Approximate values: calculated results with some random noise added.

Applied to Ti migration by the vacancy mechanism in Pt (Fm-3m, fcc, on Pt's site, paired with a vacancy of Pt) (remark: The lowest form has the vacancy as far from the guest as the definition allows, so they may repel, and be kept together only by the definition), approximate DFT (r2SCAN) gives the migration barrier (in all three dimensions) as 1.93 eV.
If approximate DFT (r2SCAN) is used for migration of the Sc_B–V_B pair in zinc-blende boron arsenide (-3 charge state), the resulting migration barrier (in all three dimensions) is about 3.22 eV.
With the approximate DFT (r2SCAN) functional, the lowest energy found relative to the nearest pair (charge -1, 4.41 Å apart) for a pair made of C on the O site and Cl on the O site in beta-gallium oxide works out to about 0.65 eV.
In this work, the top of the highest hop in which the guest moves for migration of the C_O–V_O pair in hexagonal lanthanum oxide (neutral) at the approximate hybrid DFT (HSE06) level is about 1.04 eV.
The entry for substitutional Ga on Si site 1 (2 Ge and 2 Si neighbors) in layer 4 of the a-Ti0.50(Si,Ge)0.50/Si0.5Ge0.5 interface (sample 14) records the approximate r²SCAN (VASP, unrelaxed) segregation energy from the bulk as -0.3 eV.
Method: approximate hybrid DFT (HSE06); property: transition level above valence band (+2/+1); structure: a pair made of F on the O site and W on the Hf site in ordered Hf0.5Zr0.5O2 (Pc, alloy with ordered site occupancy); value: about 3.48 eV.
Density functional theory with approximate DFT (r2SCAN) puts the migration barrier (in all three dimensions) for Hf migration by the interstitial mechanism in SrTiO3 (I4/mcm, tetragonal, charge +4) at 2.94 eV.
At the approximate DFT (r2SCAN) level, the segregation energy (from the interior of Si) for tellurium occupying Ge or Si lattice sites at the interface of germanium on (110)-oriented silicon (at a coverage of 1.59 × 10¹⁴ atoms cm⁻²) is -0.1 eV.
Using approximate hybrid DFT (HSE06), we find that the shift of the band offsets (In0.25Ga0.75As less GaAs) for Sb in place of As at the interface of In0.25Ga0.75As on GaAs(001) (1.56×10¹⁴ per cm²) is about -0.01 eV.
The approximate DFT (r2SCAN) value of the segregation energy (from the interior of In0.25Ga0.75As) for the Mg-on-Ga or Mg-on-In substitutional defect at the interface of In0.25Ga0.75As on (001) GaAs (at a coverage of 0.78 × 10¹⁴ atoms cm⁻²) is 0.1 eV.
Estimated transition level above valence band (0/-2) for a pair made of Ge on the Al site and Mg on the Al site in alpha-alumina (approximate hybrid DFT (HSE06)): about 5.81 eV.
Applied to a pair made of C on the O site and F on the O site in monoclinic hafnium oxide (P2_1/c), approximate hybrid DFT (HSE06) gives the metastable transition level below conduction band (+2/+1) as 2.7 eV.
